Surrogate-model predictions for materials that may not exist.

1. Au8RhTa3 [Imm2, no. 44]: ML-r2SCAN+rVV10 plasma energy 3.5 eV
2. GeI8Pb3 [R-3m, no. 166]: ML-r2SCAN+rVV10 effective mass of a hole (m*h) 1.3 mₑ
3. YCoMoO6 [P312]: ML-r²SCAN rigidity modulus 74 GPa
4. Nb3Ti [P6_3/mmc, no. 194], Nb and Ti on each other's sites, charge: 0: ML-r²SCAN close anti-site pair energy 0.1 eV
5. GaSSe2Y4 [Cmcm, no. 63]: ML-r2SCAN+D4 formation energy per atom -1.8 eV atom⁻¹
6. Np4AlPo4Cl3 [P-3m1]: ML-r2SCAN+rVV10 formation energy per atom -1.4 eV atom⁻¹
7. two-layer NbPS4: ML-r2SCAN+rVV10 (remark: this method failed a lab check) reversible work of separation per unit interface area 0.26 J/m²
8. LaNO4 (10-2) [P2_1/c, no. 14]: ML-r2SCAN+rVV10 ionization potential (IP) 7.3 eV